Surrogate-model predictions for materials that may not exist (not simulated directly):

Hg2Ag2Cu2Zr4H3 in I4mm; ML-r²SCAN+rVV10; estimated band gap E_g 0.00 eV
Mo6CaTe6 in P-6; ML-r²SCAN+rVV10; estimated band gap E_g 0.00 eV